Crystal  Symmetry  System  Theory  Result
BiSbSe3  R3m, #160  calculated at 300 K  ML-r²SCAN+rVV10  phonon frequency below which 90% of the heat is carried 93 cm⁻¹
CsRb2ScO3  Pmmn, #59  -  ML-r²SCAN shifted to the HSE06 gap  maximum theoretical PV efficiency for a 0.5-micrometer-thick absorber (direct absorption only) 0.0 %
Ba2PdSi2  C2/m, #12  -  ML-r²SCAN+rVV10  largest principal plasma frequency 3.43 eV
Mg2BaDyO4  P2/m  -  ML-DFT-r2SCAN  imaginary part of the dielectric constant due to interband transitions at 1.25 eV 1.77
Mg8Ge2Pd4Ru3Pt18  P-6m2, #187  -  ML-DFT-r2SCAN  root-mean-square Fermi velocity 3.45 ×10⁵ m/s
GdTi2  Fd-3m, #227  -  ML-DFT-r2SCAN  spin polarisation at the Fermi level -5 %
RbNiBr3  P63/mmc, #194  -  ML-r²SCAN+U+rVV10  maximum phonon wavenumber 224 cm⁻¹
CeCrIn4Se6I3  P21/m, #11  -  ML-r²SCAN+rVV10  hole density-of-states effective mass 8.5 m_e
LaLiB12  Fm-3m, #225  -  ML-DFT-r2SCAN  Debye temperature 884 K
Li3RhH6  Pnma, #62  -  ML-DFT-HSE06  predicted min. direct gap 3.93 eV
BaNiIrZn  R3m, #160  -  ML-DFT-r2SCAN  width of the hyperbolic region 0.000 eV
C14H19N3O3  P-1, #2  -  ML-r²SCAN+rVV10 shifted to the HSE06 gap  direct absorption edge (α = 10 μm⁻¹) 4.25 eV
Si3In2  C2/m, #12  -  ML-DFT-r2SCAN  cohesive energy (E_coh) 3.63 eV/atom
Na4Li3Mn4CuP6  P212121, #19  calculated at 300 K  ML-r²SCAN+rVV10  heat-capacity-weighted phonon–phonon linewidth in per cent of frequency 2.62
Ti3Ga18Ag16  Cmcm  -  ML-DFT-r2SCAN  Debye temperature 257 K
HfSn3(P2O7)2  P21/c, #14  -  ML-r²SCAN shifted to the HSE06 gap  static electronic birefringence 0.054